Learned estimates of DFT results (not calculations).

LaCo2Zn (Pmma) / ML-r²SCAN / phonon-limited resistivity at 300 K 52 μΩ cm
CeNb2N4 (C2/m) / ML-GGA-PBEsol / phonon-limited resistivity at 300 K 123 μΩ cm
Pd8Cu2Sn (C2/m) / ML-GGA-PBEsol / phonon-limited resistivity at 300 K 10.5 μΩ cm
HgSr4 (R-3m) / ML-GGA-PBEsol / phonon-limited resistivity at 300 K 31.4 μΩ cm
Y2CuGe3 (Fmmm) / ML-r²SCAN / phonon-limited resistivity at 300 K 42.2 μΩ cm
Y5BiP4 (R-3m) / ML-r²SCAN / phonon-limited resistivity at 300 K 29.3 μΩ cm
NaSc7Ni14BiP14 (P1) / ML-r²SCAN / phonon-limited resistivity at 300 K 87 μΩ cm
Nb2NiSe6 (I213) / ML-PBEsol with spin–orbit coupling / phonon-limited resistivity at 300 K 126 μΩ cm
Ta3V (Fm-3m) / ML-r²SCAN / phonon-limited resistivity at 300 K 29.6 μΩ cm
ordered GeTe0.75S0.25 (C2/m) / ML-r²SCAN / phonon-limited resistivity at 300 K 74 μΩ cm
ThGaSi (I4_1md) / ML-PBEsol with spin–orbit coupling / phonon-limited resistivity at 300 K 45.7 μΩ cm
VSi3Mo7W (P3m1) / ML-r²SCAN / phonon-limited resistivity at 300 K 22.2 μΩ cm